Surrogate-model predictions

[ML-HSE06] θ-Al2O3, In-on-Al substitution next to one In atom in place of a host Al atom: association energy for In_Al(0) + In_Al(+1) → In_Al–In_Al(+1) = 0.07 eV
[ML-predicted HSE06] diamond cubic Si, nearest-neighbour configuration of a single Se atom replacing Si and an interstitial Cr atom: binding energy (Fermi level at the conduction band's bottom) = 0.98 eV
[surrogate HSE06] monoclinic ZrO2 (P21/c), Ti atom occupying a Zr site beside Ta replacing a Zr atom: neutral complex dissociation energy = 1.14 eV
[ML-estimated HSE06] rock-salt MgO, Ca on the Mg site next to a Mg_i interstitial (remark: shallow levels aren't counted): position of the +1/0 level above the VBM = 5.79 eV